Every entry in this file is a machine-learned estimate of what the listed functional would return, not a calculated or measured result. Some random noise has been added.

The dopant segregation energy (positive if the dopant prefers the semiconductor interior to every interface site) that ML-estimated r2SCAN meta-GGA assigns to sulfur at a site normally held by Si in the interfacial region of Pt₂Sn₃/Si(111) (remark: an idealized interface) is -1.0 eV.
Density functional theory with ML-estimated r2SCAN meta-GGA puts the interface segregation energy for interstitial zinc where NiGe meets Si(001) (remark: an idealized interface) at -2.06 eV.
ML-estimated r2SCAN meta-GGA segregation energy (minimum dopant energy over interface sites minus its energy within the semiconductor) for carbon substituting for Ge at the boundary between Ge(001) and a film of MgGa₂ (relaxed from COD 1523559) (remark: an idealized interface): -0.89 eV.
Next is one niobium atom in an interstitial position at the boundary between Si(001) and a film of LaB₆ (relaxed from COD 2104747) (remark: an idealized interface), where ML-estimated r2SCAN meta-GGA puts the bulk-to-interface segregation energy at about -1.9 eV.
The entry for the tellurium-on-Ge substitution at the interface that Ge(001) forms with a-Al₂Si₂O₇ (remark: an idealized interface; a learned potential made the glass) records the ML-estimated r2SCAN meta-GGA segregation energy per dopant atom as -2.1 eV.
We consider an interface between MgY and SiGe(001) containing the carbon-on-Si substitution (remark: an idealized interface), for which the ML-estimated r2SCAN meta-GGA dopant segregation energy (positive if the dopant prefers the semiconductor interior to every interface site) is -1.2 eV.
At the ML-estimated r2SCAN meta-GGA level, the segregation energy per atom (most stable interface position minus a position inside the semiconductor) for an extra nickel atom between lattice sites at an interface site in the ErS (relaxed from COD 1527342)/Si(111) stack (remark: an idealized interface) is -1.0 eV.
Note that the ML-estimated r2SCAN meta-GGA segregation energy (negative when the best interface site is more stable than a site inside the semiconductor) for a single cobalt interstitial where a-Si₀.₇Ge₀.₃O₂ meets Si(001) (remark: an idealized interface; a learned potential made the glass) is about -0.7 eV.
